Estimated by a model fitted to DFT

hexagonal ZrB₂(101̄1) on hexagonal VP(101̄0)
functional: surrogate r²SCAN+rVV10
work of separation (WoS): 2.77 J/m2

cubic Pd₃Sn(110) on cubic Rh(110)
functional: surrogate r²SCAN+rVV10
work of separation (WoS): 3.45 J/m2

cubic ScPt(110) on cubic TiIr₃(100)
functional: surrogate r²SCAN+rVV10
work of separation (WoS): 4.18 J/m2

hexagonal Ta₂GaC(0001) on rhombohedral SbI₃(011̄2)
functional: surrogate r²SCAN+rVV10
remark: this method failed a lab check: work of separation
work of separation (WoS): 2.06 J/m2

C2/m Ni3Sn4(001) on Fd-3m C(110)
functional: surrogate r²SCAN+rVV10
remark: this method failed a lab check: work of separation
work of separation (WoS): 2.77 J/m2

Co(0001)/MoO₂(100)
functional: surrogate r²SCAN+rVV10
remark: this method has passed no lab check, and failed one on pairs that react
interfacial cleavage energy: 2.09 J/m2

P4/mmm CoPt(100) on Pbca PdSe2(001)
functional: surrogate r²SCAN+rVV10
remark: this method failed a lab check: work of separation
work of separation (WoS): 1.93 J/m2

I4/mmm Mn2Au(001) on P-31m Li2ZrF6(10-10)
functional: surrogate r²SCAN+rVV10
remark: this method failed a lab check: work of separation
work of separation (WoS): 0.63 J/m2